Estimated by a model fitted to DFT

Within ML-r2SCAN+rVV10, a Li(111)/Al$_{4}$C$_{3}$(0001) stack (remark: this method failed a lab check: work of separation) is found to have a work of separation of 0.99 J/m².
Within ML-r2SCAN+rVV10, a Cu(111)/NbIr$_{3}$(111) stack is found to have a work of separation of 4.04 J/m².
Within ML-r2SCAN+rVV10, α-Al (100) deposited on rhombohedral BaSnF₆ (112̄0) (remark: this method failed a lab check: work of separation) is found to have a work of separation of 0.35 J/m².
Within ML-r2SCAN+rVV10, a Co$_{2}$MnSi(111)/SrMg(111) stack is found to have a work of separation of 2.73 J/m².